Surrogate-model predictions

Q: What does estimated r2SCAN+rVV10 give for a film of Fm-3m ThGe(100) on P-3m1 Ni2In3(10-10)?
A: The work of separation is 2.31 J m⁻².

Q: What does estimated r2SCAN+rVV10 give for I4/mmm Pt2Si(100) on F-43m GaAs(100) (remark: this method failed a lab check: work of separation)?
A: The work of separation is 1.7 J m⁻².

Task: estimate the estimated r2SCAN+rVV10 result for a film of Pm-3m ErMg(111) on F-43m cadmium telluride (111)A (remark: this method failed a lab check: work of separation).
Answer: work of separation 1.96 J m⁻²

Q: What does estimated r2SCAN+rVV10 give for P42/mnm TaO2(100) on R-3c Al2O3(0001) (remark: this method failed a lab check: work of separation)?
A: The work of separation is 0.87 J m⁻².

Task: estimate the estimated r2SCAN+rVV10 result for a film of P6_3/mmc titanium silicon carbide (0001) on P6_3/mmc hafnium(0001).
Answer: work of separation 5.21 J m⁻²

Task: estimate the estimated r2SCAN+rVV10 result for a film of I4_1/amd yttrium disilicide (101) on P2_1/c lead sesquioxide (100) (remark: this method failed a lab check: work of separation).
Answer: work of separation 2.73 J m⁻²

Q: What does estimated r2SCAN+rVV10 give for a film of Pm-3m TmAu(111) on F-43m zinc sulfide (111)A (remark: this method failed a lab check: work of separation)?
A: The work of separation is 1.85 J m⁻².

Q: What does estimated r2SCAN+rVV10 give for a film of I4/mmm SrGa4(112) on Fm-3m vanadium nitride (100)?
A: The work of separation is 1.01 J m⁻².

Task: estimate the estimated r2SCAN+rVV10 result for a film of P6/mmm YGa2(10-11) on Fm-3m indium monotelluride (111).
Answer: work of separation 1.16 J m⁻²

Task: estimate the estimated r2SCAN+rVV10 result for a film of Fm-3m iridium(100) on I4/mmm diplatinum silicide (112).
Answer: work of separation 4.36 J m⁻²

Q: What does estimated r2SCAN+rVV10 give for a film of Pmmn Cu3Al(001) on P6_3/mmc strontium(0001)?
A: The work of separation is 1.97 J m⁻².

Q: What does estimated r2SCAN+rVV10 give for a film of I4/mcm Mo5Ge3(101) on P2_1/c molybdenum dioxide (010)?
A: The work of separation is 2.11 J m⁻².